# Estimates from a network trained on simulations for materials that may not exist

Er4Pd3Cu (No. 166) was studied in ML-r²SCAN, where its shear modulus G equals 35.9 GPa.

Y3AgCu8 (No. 160) was studied in ML-r²SCAN, where its predicted VBM–CBM gap equals 0.00 eV.

Within ML-r2SCAN+rVV10, hexagonal WC(10-10)/α-Co2Si(100), fit 4 (remark: this method failed a lab check) is found to have an ideal work of separation of 5.10 J m-2.

Within ML-r²SCAN, a neutral Ti vacancy defect (Va_Ti) in CuZnTi(VO4)3 (No. 161) (μ_Ti at the Ti-rich limit) is found to have a formation energy of 13.80 eV.

Within ML-HSE06+SOC, the In0.875Ga0.125P0.6875Sb0.3125–In0.5Al0.5As heterointerface grown on InP(001) (remark: this method failed a lab check) is found to have a conduction band offset ΔEc (positive if lower in the first layer) of 0.24 eV.

Within ML-r²SCAN, a (11-20)-oriented AcMo6O8 surface (No. 148) is found to have a vacuum work function of 4.28 eV.

Within ML-r2SCAN+rVV10, amorphous 80.2Nb2O5·8.5Sc2O3·11.3ZrO2 (remark: a learned potential made the glass) is found to have a modulus of elasticity in tension of 73 GPa.

Within ML-r²SCAN, Fe4Sn3Te (Pmm2) is found to have a predicted VBM–CBM gap of 0.00 eV.